Surrogate-model predictions

ZnGa2O4 (100)/AlAs (100) by estimated r²SCAN+rVV10 → work of separation 3.05 J/m²
In (001)/CaO (100) by estimated r²SCAN+rVV10 (remark: this method failed a lab check: work of separation) → work of separation 0.65 J/m²